ML-r2SCAN gives BaZr(PO4)2 in P-1 a ⟨ħω_LO⟩ of 52.2 meV.
ML-r2SCAN predicts that Hf8O13Se3 in P1, triclinic has a ⟨ħω_LO⟩ of 59.3 meV.
ML-r2SCAN gives silver vanadium oxide in P-1, triclinic a ⟨ħω_LO⟩ of 59.7 meV.
ML-r2SCAN gives SnSeO4 in P2_13, cubic a ⟨ħω_LO⟩ of 47.1 meV.
ML-r2SCAN predicts that Sr2MgAl6O12 in R-3 has a ⟨ħω_LO⟩ of 60.2 meV.
ML-r2SCAN+rVV10 and r2SCAN gives KAlInP2S8 in C2, monoclinic a ⟨ħω_LO⟩ of 24.8 meV.
ML-r2SCAN predicts that BaSi4O9 in P321 has a ⟨ħω_LO⟩ of 63.8 meV.
ML-r2SCAN gives ErHP4O12 in P2_1/c, monoclinic a ⟨ħω_LO⟩ of 70.5 meV.
ML-r2SCAN+rVV10 and r2SCAN gives Sr3Sc2Po2S4 in R-3m, rhombohedral a ⟨ħω_LO⟩ of 30.2 meV.
ML-r2SCAN gives SrAg2V4O12 in P4/nbm, tetragonal a ⟨ħω_LO⟩ of 47.7 meV.
ML-r2SCAN predicts that TlReO4 in P-1 has a ⟨ħω_LO⟩ of 22.3 meV.
ML-r2SCAN gives TiGeBi12P4O32 in P1, triclinic a ⟨ħω_LO⟩ of 47.7 meV.